Machine-learned estimates follow: all values approximate what the named method would give, and none is a calculation or measurement. Some random noise has been added.

Question: For the palladium–niobium complex (Pdᵢ–Nb_In) in zinc-blende indium phosphide (F4̄3m), what is the binding energy (positive if they attract) (between neutral defects) in estimated DFT-HSE06? Answer: 1.09 eV.
The value we adopt for the estimated r2SCAN+rVV10 film-substrate work of separation (including relaxation, with the impurity remaining on the surface where it is more stable) of La(001) on Nb₂C(011̄1) with 4.7e14 S atoms per square centimetre trapped beneath the film (remark: this method has passed no lab check, and failed one on pairs that react) is about 2.3 J m⁻².
For Re(0001) on tetragonal zirconia-type HfO₂(101) with O at a coverage of 3/4 ML where the two meet (remark: this method failed a lab check: a work of adhesion's change between two substrates), the estimated r2SCAN+rVV10 relaxed work of separation (cost per unit area of detaching the film, with the impurity on the more favourable face) is 1.2 J m⁻².
At the estimated DFT-r2SCAN level, the segregation energy (best interface site versus semiconductor bulk, negative values favour pile-up) for an interface between Li (bcc) and Ge(110) containing interstitial C (remark: an idealized interface) is about -2.88 eV.
The estimated r2SCAN+rVV10 film-substrate work of separation (including relaxation, with the impurity remaining on the surface where it is more stable) for an overlayer of Rh(111) on WO₃(010) with 11.7 atoms of C per square nanometre at the buried interface (remark: this method failed a lab check: a work of adhesion's change between two substrates) is 0.7 J m⁻².
Here the segregation energy (negative when the best interface site is more stable than a site inside the semiconductor) for an interstitial Cl atom at the interface of Si(110) with an overlayer of SrSi (remark: an idealized interface) is given by estimated DFT-r2SCAN as -4.28 eV.
The entry for the Ni_Sc–v_Sc center in cubic scandium sesquioxide (Ia-3) records the estimated DFT-HSE06 complex binding energy (neutral pair from neutral constituents, positive = bound) as about 0.2 eV.
Note on Sn substituting for Si at the junction of TaCr₂ (relaxed from COD 1527318) and Si(111) (remark: an idealized interface): segregation energy with estimated DFT-r2SCAN is about -0.34 eV.
The table lists the estimated DFT-HSE06 interstitial-to-cluster binding energy for an interstitial Au atom attached to a vacant site bordered by one P in substitutional positions in α-germanium (remark: all defects neutral) as 5.0 eV.
Evaluating the relaxed work of separation (impurity left on the energetically preferred surface) for an interface holding an amount of S equivalent to 0.33 ML between Sn(100) and baddeleyite-type HfO₂(001) (remark: not checked against measurements) with estimated DFT-r2SCAN gives 0.5 J m⁻².
The estimated DFT-r2SCAN number for the relaxed work of separation (impurity left on the energetically preferred surface) of an interface holding O at 12.1 atoms per nm² between Cd(0001) and HfC(001) (remark: not checked against measurements) is 1.6 J m⁻².
Our estimated DFT-HSE06 estimate of the stepwise interstitial binding energy for one Ru atom in an interstitial position trapped by the dopant-decorated vacancy Bi3V in diamond cubic silicon (Fd-3m) (remark: all defects neutral) is 1.4 eV.
For a gold interstitial defect complexed with a gold interstitial defect (Au_i–Au_i) in germanium, the binding energy (positive if they attract) (between neutral defects) expected from estimated DFT-HSE06 is 1.80 eV.
Modelling a vacancy decorated with three B on adjacent substitutional sites in diamond cubic silicon (No. 227) with the S_i defect attached (remark: all defects neutral) with estimated DFT-HSE06, one finds that the stepwise interstitial binding energy is 5.9 eV.
The association energy for neutral pair from neutral constituents (positive if bound) that estimated DFT-HSE06 assigns to the vacancy–Co complex (V_Ti–Co_i) in tetragonal SrTiO3 is 8.4 eV.
